Learned estimates of DFT results for known or invented materials:

Calculations on Si–Sc–O–N glass (35.5 at.% Si, 1.5 at.% Sc, 42.9 at.% O and 20.2 at.% N) with ML-r²SCAN (remark: a learned potential made the glass) yield an E_form of -2.2 eV per atom. Calculations on GeSiSbTeS glass (atomic ratio Ge:Si:Sb:Te:S = 27:12:9:32:20) with ML-r²SCAN+D3 (remark: a learned potential made the glass) yield an E_form of -0.1 eV per atom. With ML-r²SCAN+D3, we obtain for GeAsSeS glass (atomic ratio Ge:As:Se:S = 7:16:49:28) (remark: a learned potential made the glass) an E_form of 0.0 eV per atom. With ML-r²SCAN, we obtain for Al29.2Y7.9Ti2.4O60.5 glass (remark: a learned potential made the glass) an E_form of -3.3 eV per atom. With ML-r²SCAN, we obtain for Al22Mg13.7Si5.8O58.4 glass (remark: a learned potential made the glass) an E_form of -3.0 eV per atom. Calculations on amorphous Al44Si39La17 oxynitride with 12% N with ML-r²SCAN (remark: a learned potential made the glass) yield an E_form of -2.9 eV per atom. Calculations on GeAsTeSe glass (atomic ratio Ge:As:Te:Se = 10:23:8:59) with ML-r²SCAN+D3 (remark: a learned potential made the glass) yield an E_form of -0.1 eV per atom. With ML-r²SCAN+D3, we obtain for amorphous Ga22S49Se29 (remark: a learned potential made the glass) an E_form of -0.3 eV per atom. With ML-r²SCAN, we obtain for amorphous Se88Ta9Sr3 oxynitride with 20% N (remark: a learned potential made the glass) an E_form of -1.4 eV per atom. With ML-r²SCAN, we obtain for Si–Al–Ta–O–N glass (22.1 at.% Si, 12 at.% Al, 2.2 at.% Ta, 56.1 at.% O and 7.7 at.% N) (remark: a learned potential made the glass) an E_form of -2.7 eV per atom. With ML-r²SCAN, we obtain for amorphous Al$_{0.72}$Y$_{0.13}$Si$_{0.12}$Sc$_{0.03}$O$_{x}$ (remark: a learned potential made the glass) an E_form of -3.2 eV per atom. Calculations on Ti15.8Mg13.3Ta5.5Si2.2O63.2 glass with ML-r²SCAN (remark: a learned potential made the glass) yield an E_form of -2.9 eV per atom. Calculations on amorphous La53Ti25As22 oxide with ML-r²SCAN (remark: a learned potential made the glass) yield an E_form of -3.2 eV per atom. With ML-r²SCAN, we obtain for Al24.1Si12Y1.5O62.4 glass (remark: a learned potential made the glass) an E_form of -3.1 eV per atom. With ML-r²SCAN, we obtain for amorphous Sr57Si40Mg3 oxide (remark: a learned potential made the glass) an E_form of -3.2 eV per atom. With ML-r²SCAN, we obtain for Y–Si–Sr–O–N glass (22.7 at.% Y, 16.4 at.% Si, 2.9 at.% Sr, 34.8 at.% O and 23.2 at.% N) (remark: a learned potential made the glass) an E_form of -2.6 eV per atom. Calculations on Si24Sr14.1O62 glass with ML-r²SCAN (remark: a learned potential made the glass) yield an E_form of -3.1 eV per atom. With ML-r²SCAN+D3, we obtain for amorphous Sb16Al21Se31Te32 (remark: a learned potential made the glass) an E_form of -0.4 eV per atom. Calculations on Al–Si–La–O–N glass (29.9 at.% Al, 10.5 at.% Si, 1.7 at.% La, 36.4 at.% O and 21.4 at.% N) with ML-r²SCAN (remark: a learned potential made the glass) yield an E_form of -2.4 eV per atom. With ML-r²SCAN+D3, we obtain for SiSbSe glass (atomic ratio Si:Sb:Se = 40:25:35) (remark: a learned potential made the glass) an E_form of -0.1 eV per atom. Calculations on Y14.9La14.5Ge8.8O61.8 glass with ML-r²SCAN (remark: a learned potential made the glass) yield an E_form of -3.3 eV per atom. With ML-r²SCAN+D3, we obtain for TeSe glass (atomic ratio Te:Se = 15:85) (remark: a learned potential made the glass) an E_form of 0.1 eV per atom. With ML-r²SCAN, we obtain for Al22.3Si9.2Sr8.4O60.2 glass (remark: a learned potential made the glass) an E_form of -3.2 eV per atom. With ML-r²SCAN, we obtain for amorphous Sb89Ta11 oxide (remark: a learned potential made the glass) an E_form of -1.9 eV per atom. With ML-r²SCAN, we obtain for Ti17.7Si9Al8O65.3 glass (remark: a learned potential made the glass) an E_form of -3.0 eV per atom. Calculations on GaAsTe glass (atomic ratio Ga:As:Te = 14:3:83) with ML-r²SCAN+D3 (remark: a learned potential made the glass) yield an E_form of 0.0 eV per atom. Calculations on amorphous silicon titanium oxide (Ti/(Si+Ti) = 0.11) with ML-r²SCAN (remark: a learned potential made the glass) yield an E_form of -2.9 eV per atom. With ML-r²SCAN, we obtain for amorphous Si87La13 oxynitride with 19% N (remark: a learned potential made the glass) an E_form of -2.6 eV per atom. With ML-r²SCAN+D3, we obtain for SiSbSe glass (atomic ratio Si:Sb:Se = 6:10:84) (remark: a learned potential made the glass) an E_form of 0.0 eV per atom. With ML-r²SCAN, we obtain for Sc14.5Y11.5Si8.8Al3.4O61.8 glass (remark: a learned potential made the glass) an E_form of -3.5 eV per atom. Calculations on Si–La–Ti–O–N glass (27.6 at.% Si, 7.2 at.% La, 3 at.% Ti, 42.3 at.% O and 19.9 at.% N) with ML-r²SCAN (remark: a learned potential made the glass) yield an E_form of -2.4 eV per atom. With ML-r²SCAN+D3, we obtain for Si9As glass (remark: a learned potential made the glass) an E_form of -0.5 eV per atom.